Surrogate-model predictions

compound, theory, remark, ideal work of separation [J/m^2]
Fm-3m PtIn2(111) on P6/mmm FeSn(10-10), ML-r2SCAN+rVV10, -, 1.5
Zr3O(10-11) on Zr2InN(10-10), ML-r2SCAN+rVV10, -, 1.89
I4/mcm Mo2B(211) on I-42d AgAlTe2(110), ML-r2SCAN+rVV10, this method failed a lab check: work of separation, 1.76
Pt(111) on CoSi(110) (FeSi structure), ML-r2SCAN+rVV10, "this method has passed no lab check, and failed one on pairs that react", 3.97
P-6m2 ZrTe(10-10) on Im-3m Ir3Ge7(110), ML-r2SCAN+rVV10, -, 0.99
WSi2(101) on FeSi(110), ML-r2SCAN+rVV10, this method failed a lab check: work of separation, 3.92
Ta5B6(010) on Ti2N(110), ML-r2SCAN+rVV10, -, 5.01
P6/mmm YCu5(0001) on Fm-3m Cu(100), ML-r2SCAN+rVV10, -, 3.46
I41md TaAs(001) on P42/nmc HfO2(001), ML-r2SCAN+rVV10, this method failed a lab check: work of separation, 1.33
Pd(111) coating on zircon-type YVO4(100), ML-r2SCAN+rVV10, this method failed a lab check: a work of adhesion's change between two substrates, 0.93
InGaO3(0001) on cubic SrZrO3(110), ML-r2SCAN+rVV10, -, 2
Al(111) on AlF3(11-20), ML-r2SCAN+rVV10, this method failed a lab check: work of separation, 0.27
Mo3B2(110) on CuInTe2(110), ML-r2SCAN+rVV10, this method failed a lab check: work of separation, 2.52
PdCoO2(01-12) on LiTl(110), ML-r2SCAN+rVV10, -, 2.19
Cr3Si(111) on 6H SiC(0001)B, ML-r2SCAN+rVV10, this method failed a lab check: work of separation, 5.7
ZrN(100) on Nb2C(100), ML-r2SCAN+rVV10, -, 3.35
FePt(100) on TaNi3(010), ML-r2SCAN+rVV10, -, 4.61
Ta2B(001) on MoN(10-10), ML-r2SCAN+rVV10, -, 5.18
Dy2O2Te(101) on YOF(0001), ML-r2SCAN+rVV10, -, 0.65
Ag(100) on PbF2(110), ML-r2SCAN+rVV10, this method failed a lab check: work of separation, 0.53
I4/mcm W5Si3(101) on P42/mnm MoO2(101), ML-r2SCAN+rVV10, -, 3.24
P42/mnm SnO2(100) on Immm RbO(011), ML-r2SCAN+rVV10, -, 0.64
Si(100) on Cu3VSe4(100), ML-r2SCAN+rVV10, -, 1.06
Ti2AlC(0001) on CaGe2O5(10-1), ML-r2SCAN+rVV10, this method failed a lab check: work of separation, 4.4